According to ML-DFT-r2SCAN, Ca2LaY3Ni18 in R-3m has a plasma frequency of 2.53 eV.
According to ML-DFT-r2SCAN, Sr₃Y₂Cd₃ in F222 has a plasma frequency of 2.25 eV.
According to ML-DFT-r2SCAN, Ta₂Ti₆VGe₃N₄ in P4/nmm has a plasma frequency of 3.26 eV.
According to ML-DFT-r2SCAN, Zr₆CuIn₂ in P6̄2m has a plasma frequency of 3.38 eV.
At the ML-DFT-r2SCAN level, ZrAuZnGa in Pmmm shows a plasma frequency of 5.22 eV.
At the ML-DFT-r2SCAN level, Mg2FeAg2B in P2/c shows a plasma frequency of 3.19 eV.
At the ML-DFT-r2SCAN level, MgIr₂Cu in Fm3̄m shows a plasma frequency of 7.14 eV.
At the ML-DFT-r2SCAN level, CrPd₂Cu in P4/mmm shows a plasma frequency of 4.26 eV.
At the ML-DFT-r2SCAN level, Ca8GaSn2 in C2/m shows a plasma frequency of 1.77 eV.
According to ML-DFT-r2SCAN, Lu₈IrSn₂ in C2/m has a plasma frequency of 1.93 eV.
According to ML-DFT-r2SCAN, Ta₄Pb₇AuC₄ in P1 has a plasma frequency of 4.01 eV.
At the ML-DFT-r2SCAN level, Sc₆Ti₂BiN₅ in P3̄m1 shows a plasma frequency of 3.01 eV.
At the ML-DFT-r2SCAN level, YCu₁₁Al in C2/m shows a plasma frequency of 5.15 eV.
According to ML-DFT-r2SCAN, LiSn₂ in Fd3̄m has a plasma frequency of 7.01 eV.
At the ML-DFT-r2SCAN level, Ta₃Pt₇ in C2/m shows a plasma frequency of 2.77 eV.
At the ML-DFT-r2SCAN level, La₂Ni₂Ga in P4/mbm shows a plasma frequency of 3.55 eV.